Estimates, from a fitted model

For each compound: ML-estimated longitudinal sound velocity [km s⁻¹]; ML-estimated shear modulus [GPa]; ML-estimated Debye temperature [K]
LuNi0.9Co0.1Sb | 4.46, 62, 312
Ag2S0.83Se0.17 | 3.14, 12.4, 153
Sb1.9As0.1 | 3.29, 22.8, 208
LuNi0.91Co0.09Sb | 4.47, 62, 313
K4TeBr2Cl6 | 2.82, 6.4, 162
Ba3ZrSe5 | 3.62, 23.3, 209
Cs9Ni2H3Se5 | 2.32, 6.5, 116
SrCsSb | 2.63, 8.3, 134
Ta0.92Ir4Sb9.1Sn2.9 | 4.16, 52, 237
Mg2Si0.79Sn0.18Ge0.02Sb0.01 | 6.9, 44.2, 509
Ca2.99Mg0.01Fe1.81Al0.19Se3O12 | 5.4, 34.3, 400
Ga0.2Cu2Ge0.8Se3 | 3.74, 23.2, 246
Ni4Sb5.11Sn6.89 (Im-3, No. 204) | 4.23, 40.4, 253
Ir0.8Ru0.2 | 5.5, 219, 425
SrAgN (P63/mmc, No. 194) | 4.50, 37.0, 275
P2Pd3Se0.04S7.96 | 3.02, 10.3, 186
Yb3Co8Sn4 | 4.28, 47.5, 264
SiB4 | 12.1, 134, 1081
LuNSb | 3.83, 37.9, 232
ordered MgGeP0.5As1.5 | 5.00, 28.2, 314
Yb2Ta4W | 3.49, 47.4, 194
ZrWFe | 4.89, 70, 316
F2 | 2.49, 3.52, 157